# Neural-network predictions for possibly hypothetical materials (not calculations)

According to ML-DFT-r2SCAN, La$_2$NdGa$_6$ [C2/m, no. 12] has a shear modulus of elasticity of 46.4 GPa. According to ML-r²SCAN with HSE06 band edges, zirconium tritelluride on top of Ga$_2$AsSb(001) (remark: this method failed a lab check) has a Schottky barrier height for electrons of 0.20 eV. According to ML-DFT-r2SCAN, Mn$_2$InCr$_3$Se$_8$ [R$\bar{3}$m, no. 166] (remark: without LO-TO splitting) has a maximum zone-center phonon frequency (no LO-TO splitting) of 274 cm-1. According to ML-DFT-r2SCAN, Zr9Ti9Nb20Ge18P5 [P21/c] has a plasma frequency ω$_p$ of 2.16 eV. At the ML-DFT-r2SCAN level, the (31-2) surface of Sr3Ge4Si2 [C2/m] shows a work function Φ of 3.61 eV. According to ML-r²SCAN+U, KBa$_2$PuO$_6$ [P2$_1$/c, no. 14] has a formation energy of -2.76 eV atom⁻¹. According to ML-DFT-r2SCAN, the LaBO$_3$(210) surface [Pnma, no. 62] (from the bulk band edges) has a VBM depth below vacuum of 6.30 eV. According to ML-r²SCAN with HSE06 band edges, Ti$_2$Ga$_3$ on top of silicon(110) (remark: this method failed a lab check) has a Schottky barrier height for electrons of 0.37 eV. At the ML-DFT-r2SCAN level, neutral $\mathrm{Va_{O}}$ in HfGeO$_4$ [P2/c, no. 13] (under oxygen-rich conditions) shows a formation energy E$_f$ of 4.90 eV. According to ML-HSE06+SOC, Cd0.1875Mg0.8125S/Hg0.3125Zn0.625Mg0.0625S on InP(001) (remark: this method failed a lab check) has a conduction-band offset (Hg$_{0.3125}$Zn$_{0.625}$Mg$_{0.0625}$S minus Cd$_{0.1875}$Mg$_{0.8125}$S) of -0.98 eV. At the ML-r²SCAN+rVV10, averaged at 300 K level, Bi$_4$SeO$_5$ [Pmmn, no. 59] shows an avg. m$_h$* of 1.02 mₑ. According to ML-r²SCAN+rVV10, Tl(OH)2F [C2] has an estimated electronic band gap of 1.47 eV.